Compound & Space group & Functional & ε(0) \\
\hline
MgPt2Sb2Zr & I-42d & ML-r2SCAN & 22.4 \\
Cs2GePb & I-42d & ML-HSE06 & 13.6 \\
Ca3O7Pb2 & Cmc21 & ML-r2SCANh & 17.0 \\
AlSbSeZn & R3m & ML-r2SCAN and r2SCAN+rVV10 & 11.0 \\
ZnPO4·H2O & C2/c & ML-r2SCAN+U and HSE06 & 7.0 \\
Cd3O8V2 & P21/c & ML-r2SCAN, with HSE06's ε∞ & 13.3 \\
V3H8CCl2O & C2/c & ML-r2SCAN & 6.11 \\
BiLaO3 & R-3 & ML-r2SCAN & 26.2 \\
Sr2MnP2O7 & C2/c & ML-r2SCAN & 10.1 \\
O8Se2SrZn & R-3 & ML-r2SCAN+U and HSE06 & 12.2 \\
CdMg2F6 & C2/c & ML-r2SCAN & 6.13 \\
Bi2O7Si2 & Fd-3m & ML-r2SCAN, with HSE06's ε∞ & 50.8 \\
AgInMn2Te4 & I-42m & ML-r2SCAN+rVV10 and HSE06 & 9.2 \\
C15H30O4 & P1 & ML-PBE0 & 3.64 \\
CdSe2Zn & P3m1 & ML-r2SCAN and r2SCAN+rVV10 & 9.8 \\
ClHHg & R3m & ML-r2SCAN & 11.2 \\